Formula, Method, Energy per unit interface area [J/m2]
V₃Sn/InGaP₂(001), ML-DFT (r2SCAN), -0.04
TiPt8 on AlN(000-1), ML-DFT (r2SCAN), 1.50
Au₃Cu/InAlP₂(110), ML-DFT (r2SCAN), 0.56
AuZn/Si(111), ML-DFT (r2SCAN), 0.64
Ni₃Ge/Ge(001), ML-DFT (r2SCAN), 0.95
Ta₂C/CdZnTe₂(001), ML-DFT (r2SCAN), 1.32
TiCo₂/Ga₂AsSb(001), ML-DFT (r2SCAN), 0.91
ScPt/SiGe(110), ML-DFT (r2SCAN), 0.46
CrGe/AlGaN₂(0001), ML-DFT (r2SCAN), 1.91
"PtCoO₂/Si(001), with interfacial Se", ML-DFT (r2SCAN), -4.17
Ta₅Si₃/ZnS(110), ML-DFT (r2SCAN), 1.36
CaAu₅/Ge(110), ML-DFT (r2SCAN), 0.30